Estimates, from a fitted model

Columns: ML-estimated lattice constant a [Å]; ML-estimated thermal conductivity κ [W m⁻¹ K⁻¹]
Ga2S [Pn-3m] 4.51 11.8
barium gallium tin hydride BaGaSnH [P3m1, #156] 4.54 3.63
ZrRbSe2O8 [P63/mmc, #194] 5.67 2.07
Ga-Fe-Cd compound Ga4FeCd [F-43m, #216] 7.3 8.6
Eu0.25Pr0.75AuAs [P63/mmc] 4.50 1.47
In-Zr compound In5Zr2 [P4/mbm, #127] 9.9 19.5
Li-Pr-Zn compound Li3PrZn2 [P-3m1, #164] 5.90 16.9
V2CSb [P63/mmc, #194] 3.18 21.9
Ni-Pd-Pt compound NiPd2Pt [Fm-3m, #225] 3.77 79
scandium bromide ScBr3 [R-3, #148] 6.6 1.67
neodymium thallium cobalt sulfide Nd2TlCoS5 [I4/mcm, #140] 8.0 1.05
Ba3Ca0.46Ta2Zn0.54O9 [P-3m1, #164] 5.76 1.93
potassium cobalt hydride K3CoH5 [P4/mbm, #127] 8.1 2.17
L21 Co2HfSi 5.93 20.2
Nb-Al-Ti-Mn compound Nb0.138Al0.012Ti0.84Mn2.01 [Fd-3m, #227] 7.0 8.4
Pr-Ga compound PrGa6 [P4/nbm, #125] 5.60 19.8
CdRbKO3F [P-6m2, #187] 4.48 1.11
MoFeIO4 [P4/nmm, #129] 7.3 2.21
GaBr3Se6 [R-3c, #167] 12.3 0.82
Mn3Ga0.2Si0.8Ir [P213, #198] 7.1 7.2
potassium samarium telluride K9SmTe6 [I4/m, #87] 11.7 0.88
Bi3RuSe5 [P63/mcm] 5.81 0.80
CoP1.57As1.43 [Im-3, #204] 7.7 18.5
Ba0.87Sr0.13SnF4 [P4/nmm] 4.77 1.01